crystal & functional & result \\
\hline
F-43m TiPtGe(100) on I4mm BaSrTi2O6(110) [perovskite (100)] & ML-r2SCAN+rVV10 with HSE06 band edges & valence band offset of TiPtGe with respect to BaSrTi2O6 2.89 eV \\
Ba4Ta2O9(0001)/Ba2HfO4(010) [P2_1/c] interface & ML-r2SCAN+rVV10 with HSE06 band edges & valence band offset of Ba4Ta2O9 with respect to Ba2HfO4 -0.08 eV \\
cesium oxide (0001)/silicon(111) interface, fit 2 & ML-r2SCAN+rVV10 with HSE06 band edges & valence band offset of Cs2O with respect to Si -0.02 eV \\
P42/nmc ZrO2(101) on R-3m RbLaSe2(10-11) & ML-r2SCAN+rVV10 with HSE06 band edges & valence band offset of ZrO2 with respect to RbLaSe2 -2.53 eV \\
Fm-3m CaS(100) on F-43m BN(110) & ML-r2SCAN+rVV10 with HSE06 band edges & valence band offset of CaS with respect to BN 2.15 eV \\
cubic lead titanate (110)/aluminum arsenide (110) interface & ML-r2SCAN+rVV10 with HSE06 band edges & valence band offset of PbTiO3 with respect to AlAs -2.19 eV \\
C2221 BaNb2O6(010) on P63/mmc SrIn2P2(0001) & ML-r2SCAN+rVV10 with HSE06 band edges & valence band offset of BaNb2O6 with respect to SrIn2P2 -3.67 eV \\
F-43m CdTe(100) on Fd-3m Si(111) & ML-r2SCAN+rVV10 with HSE06 band edges & valence band offset of CdTe with respect to Si -0.50 eV \\
cadmium tin phosphide (110)/titanium dioxide (110) [P4_2/mnm] interface & ML-r2SCAN+rVV10 with HSE06 band edges & valence band offset of CdSnP2 with respect to TiO2 2.29 eV \\
CuBS2(101)/lutetium oxide (100) interface & ML-r2SCAN+rVV10 with HSE06 band edges & valence band offset of CuBS2 with respect to Lu2O3 2.12 eV \\
RbLuO2(0001)/barium molybdate (001) interface & ML-r2SCAN+rVV10 with HSE06 band edges & valence band offset of RbLuO2 with respect to BaMoO4 4.42 eV \\
barium zincate (10-10)/silver aluminum selenide (101) interface & ML-r2SCAN+rVV10 with HSE06 band edges & valence band offset of BaZnO2 with respect to AgAlSe2 -1.15 eV \\
bismuth trifluoride (101)/magnesium sulfide (100) interface, fit 2 & ML-r2SCAN+rVV10 with HSE06 band edges & valence band offset of BiF3 with respect to MgS -3.17 eV \\
calcium chloride (010)/La2TiO5(100) interface & ML-r2SCAN+rVV10 with HSE06 band edges & valence band offset of CaCl2 with respect to La2TiO5 -0.24 eV \\
CaNb2O4(010)/Cu2HgSiSe4(010) interface & ML-r2SCAN+rVV10 with HSE06 band edges & valence band offset of CaNb2O4 with respect to Cu2HgSiSe4 0.88 eV \\
cubic zinc sulfide (110)/calcium sulfide (100) interface & ML-r2SCAN+rVV10 with HSE06 band edges & valence band offset of ZnS with respect to CaS 0.00 eV \\
potassium hydride (110)/lead telluride (100) interface & ML-r2SCAN+rVV10 with HSE06 band edges & valence band offset of KH with respect to PbTe -1.92 eV \\
hafnium silicate (110)/ZnO2H2(101) interface & ML-r2SCAN+rVV10 with HSE06 band edges & valence band offset of HfSiO4 with respect to ZnO2H2 -0.56 eV \\
P2/c LuTaO4(010) on P-6m2 InSe(0001) & ML-r2SCAN+rVV10 with HSE06 band edges & valence band offset of LuTaO4 with respect to InSe -3.09 eV \\
bismuth oxyselenide (103)/AgScOS(001) [P4/nmm] interface & ML-r2SCAN+rVV10 with HSE06 band edges & valence band offset of Bi2O2Se with respect to AgScOS -0.68 eV \\
zinc oxide (11-20)/potassium auride oxide (110) interface & ML-r2SCAN+rVV10 with HSE06 band edges & valence band offset of ZnO with respect to K3AuO -2.00 eV \\
magnesium chloride (0001)/Zn3Mo2O9(001) interface & ML-r2SCAN+rVV10 with HSE06 band edges & valence band offset of MgCl2 with respect to Zn3Mo2O9 -1.65 eV \\
lithium iodide (100)/lead chloride (001) interface & ML-r2SCAN+rVV10 with HSE06 band edges & valence band offset of LiI with respect to PbCl2 1.59 eV \\
iridium triphosphide (110)/red lead (100) interface & ML-r2SCAN+rVV10 with HSE06 band edges & valence band offset of IrP3 with respect to Pb3O4 1.78 eV \\